Machine-learning estimates, not calculations

crystal	space group	case	functional	remark	result
wurtzite AlN	-	Ga on Al's site next to Sb on Al's site	surrogate HSE06	shallow levels aren't counted	transition level for +2/0 relative to the VBM 3.6 eV
bixbyite In2O3	-	W_In bound to a nearest-neighbour In vacancy with charge -2	ML-r2SCAN	-	long-range migration barrier 2.92 eV
Al2O3	R-3c	As_O–V_O pair in charge state -1, corundum	estimated r2SCAN	-	migration barrier 4.8 eV
orthorhombic Si2N2O	-	nearest-neighbour pair of interstitial Fe and O substituting for Si	ML-predicted HSE06	-	binding energy at E_F = mid-gap 2.99 eV